Estimates, from a fitted model

Columns: ML-estimated formation enthalpy per atom [eV/atom]; ML-estimated melting point [K]; ML-estimated highest phonon frequency [meV]; ML-estimated compression modulus [gigapascals]
Co0.4Ni3.6: -0.03 1693 36.3 191
K4Co3Si2Sb3As4: -0.39 1042 55.8 33.2
Ho2B5F21: -3.49 549 131 26.4
PtNi2 intermetallic: -0.09 1733 32.6 217
NaTbO2: -3.08 2174 60.1 95
cesium rhenium bromide (Cs2ReBr6): -1.27 908 29.0 12.8
L21 Ni2FeSn: -0.19 1369 26.4 149
ZrLa5 intermetallic (P6/mmm): -0.03 1173 17.0 31.6
zirconium germanide (Zr7Ge): -0.37 1834 29.3 103
neodymium thallium silver fluoride (Nd2TlAg2F11): -2.93 1022 57.3 78
neodymium sodium oxide (NdNaO2): -2.97 2110 55.4 85
K2Zn2PbCl10: -1.52 615 38.1 15.6
RbSb4Cl13 (I4/m): -1.12 466 39.0 13.5
AlPd4 intermetallic (P63/mmc): -0.55 1622 34.4 178
LiK2NO3: -1.27 696 141 26.5
praseodymium titanium oxide (Pr2Ti2O7): -3.62 1980 95.8 169